Estimates for ideal, clean interfaces

Formula  Theory  Remark  Work of separation [J/m²]
P63/mmc Ti2GaC(0001) on Pm-3m NiAl(111)  estimated r2SCAN+rVV10  -  4.39
P4/nmm ZrS(001) on P42/nmc HfO2(101)  estimated r2SCAN+rVV10  this method failed a lab check: work of separation  0.85